Neural-network predictions for real and hypothetical materials (not simulated directly).

We ran ML-DD-r2SCANH on ordered K0.5Li0.5O in P63/mmc and found that its excess of the smallest direct bandgap over the fundamental bandgap at the DD-r2SCANH level is 0.023 eV.

We ran ML-DFT-r2SCAN on SrCu8As4 in I4/m and found that its lowest plasmon energy ħω_pl is 15.5 eV.

When CaBa2Sb2 in Pnma is calculated with ML-r2SCAN+rVV10, the hole mass parallel to the c-axis is 1.20 m₀.

When AuTi4GeN2 in P-6m2 is calculated with ML-DFT-r2SCAN, the lowest principal unscreened plasma frequency is 2.32 eV.

We ran ML-DFT-r2SCAN on Cs2S2O7 in Cc and found that its universal anisotropy index A^U is 0.69.

When Mn2Ti2Ca3SiO12 in C2/m is calculated with ML-r2SCAN+rVV10, the cohesion energy is 6.20 eV atom⁻¹.

When a neutral manganese-site vacancy (V_{Mn}) in Mn2Ru in Immm is calculated with ML-DFT-r2SCAN, the vacancy-induced change in total magnetic moment is 3.279 μB.

We ran ML-r2SCAN+rVV10 on Ce4SbAs2P in R3 and found that its Fermi-level DOS including spin-orbit effects is 1.24 per eV per atom.

We ran ML-DFT-r2SCAN on Mg3CuPd2 in Cmmm and found that its Fermi-level DOS including spin-orbit effects is 0.336 per eV per atom.

When Np3ThLi4K2O15 in C2/m is calculated with ML-DFT-r2SCAN, the DFT+SOC formation energy is -2.84 eV atom⁻¹.

We ran ML-r2SCAN+rVV10 on InLiRb2Cl6 in R-3m and found that its density of states effective mass of holes is 5.7 m₀.

When CrIn2O6 in Aea2 is calculated with ML-DFT-r2SCAN, the highest longitudinal piezoelectric coefficient g is 119 mV m/N.